Estimated by a model fitted to DFT

P63/mmc Ti2GaN(0001) on I41md NbP(103)
functional: estimated r2SCAN+rVV10
work of interfacial separation: 4.4 J m-2

Nb3B4(001) on a W5Si3(101) substrate
functional: estimated r2SCAN+rVV10
work of interfacial separation: 5.1 J m-2

Bi(01-12) on a SrPd2(111) substrate
functional: estimated r2SCAN+rVV10
work of interfacial separation: 1.5 J m-2

Ru(10-11) on a CoB(001) substrate
functional: estimated r2SCAN+rVV10
work of interfacial separation: 5.1 J m-2

HoTl(100) on a CaZnF4(001) substrate
functional: estimated r2SCAN+rVV10
remark: this method failed a lab check: work of separation
work of interfacial separation: 2.3 J m-2

P2O5(100) on a BaTe(100) substrate
functional: estimated r2SCAN+rVV10
work of interfacial separation: 0.3 J m-2

HoTe(100) on an Y5Ge3(10-10) substrate
functional: estimated r2SCAN+rVV10
work of interfacial separation: 1.5 J m-2

R-3m RbHoSe2(0001) on Pnma SnSe(100)
functional: estimated r2SCAN+rVV10
work of interfacial separation: 0.2 J m-2